Predictions of a model fitted to DFT for possibly hypothetical materials.

We ran ML-r²SCAN+rVV10 on glassy 75.9SiO2·8Al2O3·6.9P2O5·9.2MgO (remark: a learned potential made the glass) and found that its tensile modulus is 69 GPa.